Formula & Symmetry & Case & Method & Energy of formation [eV] \\
\hline
HfTi$_{2}$N$_{3}$ & C2/c, #15 & neutral N-site vacancy, N-rich growth conditions & ML-DFT-r2SCAN & 3.2 \\
MgSiN$_{2}$ (magnesium silicon nitride) & I-42d, #122 & neutral N-site vacancy, N-rich growth conditions & ML-DFT-r2SCAN & 5.7 \\
GdMgCuNiO4 & R-3m & neutral O vacancy, O-rich & ML-DFT-r2SCAN & 5.0 \\
Mn$_{5}$O$_{8}$ & C2/m, #12 & neutral Mn-site vacancy, Mn-rich growth conditions & ML-r2SCANh & 5.5 \\
ZnTiO$_{3}$ (zinc metatitanate) & R3c, #161 & neutral O-site vacancy, O-rich growth conditions & ML-DFT-r2SCAN & 5.3 \\
Zr2TaGa2 & P4/mbm & neutral Ta vacancy, Ta-rich & ML-DFT-r2SCAN & 2.3 \\
Mg$_{3}$Fe$_{2}$O$_{6}$ & I4/mmm, #139 & neutral O-site vacancy, O-rich growth conditions & ML-DFT-r2SCAN & 4.2 \\
In$_{2}$SeS & P-6m2, #187 & neutral In-site vacancy, In-rich growth conditions & ML-r2SCAN+rVV10 & 2.8 \\